Surrogate-model predictions

crystal	method	remark	result
Ag₃AsS₃ (112̄0) (R3c) with a Si (111) (Fd3̄m) overlayer	ML-estimated r2SCAN+rVV10	-	work of interfacial separation 1.84 J/m2
Ru(0001) on Mo2N(001) (anti-anatase structure)	ML-estimated r2SCAN+rVV10	this method has passed no lab check, and failed one on pairs that react	work of separation (WoS) 4.15 J/m2
GeTe (100) (Fm3̄m) with a KHgF₃ (100) (Pm3̄m) overlayer	ML-estimated r2SCAN+rVV10	-	work of interfacial separation 1.55 J/m2
Ag (001)–Si-terminated Mo₅Si₃ (110) (W5Si3 structure) interface	ML-estimated r2SCAN+rVV10	this method has passed no lab check, and failed one on pairs that react	work of separation (WoS) 2.01 J/m2
TiAl(101) on GeO2(100) (rutile structure)	ML-estimated r2SCAN+rVV10	this method failed a lab check: a work of adhesion's change between two substrates	work of separation (WoS) 3.54 J/m2
Co₂AlSi₂ (0001) (P3̄m1) with a Cu (111) (Fm3̄m) overlayer	ML-estimated r2SCAN+rVV10	-	work of interfacial separation 3.09 J/m2
MgH₂ (100) (P4₂/mnm) with a SrAg₅ (101̄0) (P6/mmm) overlayer	ML-estimated r2SCAN+rVV10	this method failed a lab check: work of separation	work of interfacial separation 0.86 J/m2
P-6m2 MoP(0001) on I4122 CdAs2(100)	ML-estimated r2SCAN+rVV10	this method failed a lab check: work of separation	work of interfacial separation 3.19 J/m2
ScB₁₂ (111) (Fm3̄m) with a PrCd (100) (Pm3̄m) overlayer	ML-estimated r2SCAN+rVV10	-	work of interfacial separation 4 J/m2
Tm (0001) (P6₃/mmc) with a PtSb (101̄0) (P6₃/mmc) overlayer	ML-estimated r2SCAN+rVV10	-	work of interfacial separation 3.04 J/m2
CuZn(110) on AlF3(10−10) (rhombohedral trifluoride structure)	ML-estimated r2SCAN+rVV10	this method failed a lab check: a work of adhesion's change between two substrates	work of separation (WoS) 0.22 J/m2
Ce (001)–Si-terminated Mo₅Si₃ (110) (W5Si3 structure) interface	ML-estimated r2SCAN+rVV10	this method has passed no lab check, and failed one on pairs that react	work of separation (WoS) 2.97 J/m2
Ca₂ZnN₂ (110) (I4/mmm) with a Sn (110) (I4₁/amd) overlayer	ML-estimated r2SCAN+rVV10	this method failed a lab check: work of separation	work of interfacial separation 0.95 J/m2
YOF (0001) (R3̄m) with a SiO₂ (101) (I4̄2d) overlayer	ML-estimated r2SCAN+rVV10	-	work of interfacial separation 1.72 J/m2
Ni₅Ge₃ (100) (C2) with a La (0001) (P6₃/mmc) overlayer	ML-estimated r2SCAN+rVV10	-	work of interfacial separation 3.14 J/m2
TiSi (110) (Pnma) with a ZrSi₂ (021) (Cmcm) overlayer	ML-estimated r2SCAN+rVV10	-	work of interfacial separation 2.26 J/m2